Predictions of a model fitted to DFT for possibly hypothetical materials (not simulated directly).

N substituting for O (N_O) in IrLu2O5 (Cmcm) (at the chemical potential limit most favorable to the defect) was studied in ML-r2SCAN with HSE06 band edges (remark: further charges may be stable), where its E_f(q = +1, E_F = E_VBM) equals 2.94 eV.